# Output of a DFT surrogate (not first-principles results)

Q: What does ML-r2SCAN+rVV10 give for monolayer WSSe (S side down) on ZrSiS?
A: The unrelaxed W_sep is 0.3 J m⁻².

Task: estimate the ML-r2SCAN+rVV10 result for monolayer SnS2 on NbSe2.
Answer: unrelaxed W_sep 0.2 J m⁻²

Task: estimate the ML-r2SCAN+rVV10 result for monolayer MoSSe (S side down) on a Td-WTe₂ electrode.
Answer: unrelaxed W_sep 0.3 J m⁻²

Q: What does ML-r2SCAN+rVV10 give for monolayer MoS₂ on a RhTe₂ electrode?
A: The unrelaxed W_sep is 0.3 J m⁻².

Task: estimate the ML-r2SCAN+rVV10 result for monolayer MoTe₂ on a Pd (110) electrode.
Answer: unrelaxed W_sep 1.7 J m⁻²

Task: estimate the ML-r2SCAN+rVV10 result for monolayer α-In2Se3 (octahedral In down) on Cu(100).
Answer: unrelaxed W_sep 1.6 J m⁻²

Task: estimate the ML-r2SCAN+rVV10 result for monolayer Sb₂Te₃ on a Mo (110) electrode.
Answer: unrelaxed W_sep 2.9 J m⁻²

Q: What does ML-r2SCAN+rVV10 give for monolayer α-In₂Se₃ (tetrahedral In down) on an Ag (111) electrode?
A: The unrelaxed W_sep is 0.5 J m⁻².

Task: estimate the ML-r2SCAN+rVV10 result for monolayer InSe on a TaN (100) electrode.
Answer: unrelaxed W_sep 2.6 J m⁻²

Q: What does ML-r2SCAN+rVV10 give for monolayer SnSe2 on TiN(100)?
A: The unrelaxed W_sep is 1.2 J m⁻².

Task: estimate the ML-r2SCAN+rVV10 result for monolayer MoSi2N4 on TiSe2.
Answer: unrelaxed W_sep 0.3 J m⁻²

Task: estimate the ML-r2SCAN+rVV10 result for monolayer Bi₂Se₃ on a Mo (111) electrode.
Answer: unrelaxed W_sep 4.4 J m⁻²

Q: What does ML-r2SCAN+rVV10 give for monolayer GeS on a TiSe₂ electrode?
A: The unrelaxed W_sep is 0.3 J m⁻².

Task: estimate the ML-r2SCAN+rVV10 result for monolayer ZrSe2 on ZrTe2.
Answer: unrelaxed W_sep 0.2 J m⁻²

Q: What does ML-r2SCAN+rVV10 give for monolayer MoSSe (S side down) on ZrSiTe?
A: The unrelaxed W_sep is 0.3 J m⁻².

Task: estimate the ML-r2SCAN+rVV10 result for monolayer Bi2Te3 on Zr(0001).
Answer: unrelaxed W_sep 3.5 J m⁻²